* K9Pa3Ge6As4Se18 [P21212]: ML-r2SCAN+rVV10 shifted to the HSE06 gap onset of direct absorption at 1 per μm 2.07 eV
* K10Ca2Hg3O10 [I4/mmm]: ML-r2SCAN meta-GGA strongest infrared line 469 cm-1